Machine-learning estimates, not calculations

- 4H-SiC in P63mc, Cl on C's site next to O on C's site: estimated HSE06 hybrid DFT (remark: shallow levels aren't counted) trap level E_t − E_v (5+/3+) 0.49 eV